Approximate values from a learned model for known or invented materials (not simulated directly):

Task: estimate the ML-DFT (r2SCAN) result for ZnInCrTe4 (Imma).
Answer: maximum integrated spin magnetization within an atomic sphere 3.21 μ_B

Q: What does ML-DFT (r2SCAN) give for MnAlMo (Cmcm)?
A: The bulk modulus under hydrostatic loading is 147 GPa.